# ML estimates (not simulated directly)

With ML-DFT-HSE06, we obtain for the (011) surface plane of YCuSe2 in P21/c (from the bulk band edges) an ionization potential (IP) of 5.44 eV.

With ML-DFT-HSE06, we obtain for the (001) surface plane of Ac2OsO5 in Pnma (from the bulk band edges) an ionization potential (IP) of 3.78 eV.